A machine-learned model estimated all of the following values to approximate the stated functional; they are not calculations or measurements. Some random noise has been added.

The value we adopt for the ML-estimated HSE06 cluster binding energy (isolated neutral vacancy and dopants minus the neutral cluster) of a monovacancy with one Si and one Ga substituted in its first shell in Ge is 0.51 eV.
Estimated work of separation (relaxed, with the impurity staying on whichever surface gives the lower energy) for NiAl(110)/N-ended ε-TaN-type TaN(11-21) with C at a coverage of 0.58 ML between film and substrate (remark: not checked against measurements) (ML-estimated r2SCAN): about 2.01 J/m2.
The relaxed separation work (lower of the values for leaving the impurity on the film or on the substrate) obtained with ML-estimated r2SCAN for the interface between Rh(111) and La2SiO5(100) (X1 oxyorthosilicate structure) containing 6.7 Al atoms per square nanometre (remark: not checked against measurements) is 0.77 J/m2.
Within the ML-estimated HSE06 approximation, the pairwise binding energy for a pair of adjacent defects in anatase TiO2 comprising F at a site normally held by O and one P atom in place of a host O atom (remark: all defects neutral) takes the value 1.8 eV.
Next is Au at an interstitial site and Ti at a site normally held by Mg in adjacent positions in the rock-salt MgO lattice (remark: all defects neutral), where ML-estimated HSE06 puts the defect-pair binding energy at 4.09 eV.
The ML-estimated r2SCAN result for the segregation energy (minimum dopant energy over interface sites minus its energy within the semiconductor) of the Sn-on-Si substitution at the interface between amorphous Y2O3 and SiGe(001) (remark: an idealized interface; a learned potential made the glass) is -0.2 eV.
The ML-estimated HSE06 binding energy (drop in energy from two distant neutral defects to one neutral pair) for Na at an interstitial site immediately neighbouring the Na interstitial in SiGe (F-43m) is about 0.78 eV.
The total binding energy for a monovacancy with two In and two Be substituted in its first shell in silicon (remark: all defects neutral), according to ML-estimated HSE06, is 6.3 eV.
Within ML-estimated r2SCAN+rVV10, the film-substrate work of separation (including relaxation, with the impurity remaining on the surface where it is more stable) for Zn(0001) on Al-ended 211 MAX-type Ti2AlC(0001) with 7.1e14 atoms/cm² of F between them (remark: this method has passed no lab check, and failed one on pairs that react) comes to 0.66 J/m2.
